Values estimated by a neural network (not first-principles results):

| compound | space group | case | theory | surface energy [J/m²] |
|---|---|---|---|---|
| SmCuW2O8 | P-1 | (1-20) surface | ML-r2SCAN | 0.61 |
| rhenium diboride (ReB<sub>2</sub>) | No. 166 | (01-18) face | ML-PBEsol | 3.75 |
| Ba<sub>8</sub>Sr<sub>2</sub>Zn(013) slab | No. 71 | - | ML-PBEsol | 0.34 |
| In<sub>2</sub>Ge<sub>3</sub>RuO<sub>11</sub>(121) slab | No. 82 | - | ML-r2SCAN+rVV10 | 1.26 |
| AgAu<sub>2</sub>Ni<sub>2</sub>InO<sub>6</sub>(113) slab | No. 12 | - | ML-r2SCAN | 0.90 |
| Zr<sub>3</sub>Ru<sub>3</sub>Ge<sub>2</sub>B(10-10) slab | No. 189 | - | ML-r2SCAN | 2.40 |
| Al<sub>3</sub>Ir<sub>7</sub>(1-20) slab | No. 2 | - | ML-r2SCAN+rVV10 | 2.56 |
| Cu<sub>4</sub>SbP<sub>10</sub>(0001) slab | No. 160 | - | ML-r2SCAN | 0.61 |
| Sc<sub>2</sub>MoO<sub>6</sub>(011) slab | No. 13 | - | ML-r2SCAN | 1.00 |
| KBa<sub>3</sub>Ga<sub>5</sub>Se<sub>10</sub>H<sub>2</sub>(100) slab | No. 1 | - | ML-r2SCAN+rVV10 | 0.50 |
| Zn<sub>2</sub>CaUO<sub>6</sub>(11-3) slab | No. 14 | - | ML-r2SCAN | 0.90 |
| Ga2MgNS2F | R3 | (01-12) surface | ML-r2SCAN | 0.79 |
| Ag2In2SiSe6 | Cc | (110) surface | ML-r2SCAN+rVV10 | 0.44 |
| SiMo<sub>2</sub>O<sub>8</sub>(011) slab | No. 3 | - | ML-r2SCAN | 0.42 |
| Fe<sub>4</sub>Cr<sub>2</sub>Au<sub>5</sub>C<sub>5</sub>(0001) slab | No. 194 | - | ML-r2SCAN | 0.85 |
| Pt<sub>2</sub>Mg<sub>2</sub>Zn<sub>15</sub>(01-12) slab | No. 166 | - | ML-r2SCAN | 1.12 |